- aluminum silicon oxynitride glass (Al$_{0.54}$Si$_{0.46}$O$_{0.611}$N$_{0.746}$): ML-r2SCAN (remark: a learned potential made the glass) ε$_{s}$ 8.7
- amorphous Ge30Se34S36: ML-r2SCAN (remark: a learned potential made the glass) ε$_{s}$ 6.61
- Bi$_{0.71}$Ca$_{0.29}$O$_{1.35}$ glass: ML-r2SCAN (remark: a learned potential made the glass) ε$_{s}$ 19.8
- amorphous Si73B27 oxynitride with 60% N: ML-r2SCAN (remark: a learned potential made the glass) ε$_{s}$ 6.02
- Ga$_{0.57}$Si$_{0.27}$Ge$_{0.16}$ glass: ML-r2SCAN (remark: a learned potential made the glass) ε$_{s}$ 19.5
- amorphous Ge46Hf37B17 oxynitride with 70% N: ML-r2SCAN (remark: a learned potential made the glass) ε$_{s}$ 15.8
- YAlO$_{x}$ glass (Y:Al = 93:7): ML-r2SCAN (remark: a learned potential made the glass) ε$_{s}$ 17.7
- Si$_{0.3}$Al$_{0.29}$B$_{0.23}$Ti$_{0.18}$O$_{1.74}$ glass: ML-r2SCAN (remark: a learned potential made the glass) ε$_{s}$ 6.42